# Approximate values from a learned model

Within ML-r2SCAN with HSE06's shift, Se88Zn12 glass (remark: a learned potential made the glass; this method failed a lab check) is found to have a predicted Tauc gap energy ET of 1.37 eV.
Within ML-r2SCAN with HSE06's shift, amorphous In52Si34Zn14 oxide (remark: a learned potential made the glass; this method failed a lab check) is found to have a predicted Tauc gap energy ET of 3.07 eV.
Y2O3-HfO2-Al2O3-TiO2 glass (34.8 mol% Y2O3, 13 mol% TiO2 and 10.1 mol% Al2O3, balance HfO2) was studied in ML-r2SCAN with HSE06's shift (remark: a learned potential made the glass; this method failed a lab check), where its predicted Tauc gap energy ET equals 4.57 eV.
Within ML-r2SCAN with HSE06's shift, amorphous B77P17La6 oxide (remark: a learned potential made the glass; this method failed a lab check) is found to have a predicted Tauc gap energy ET of 7.09 eV.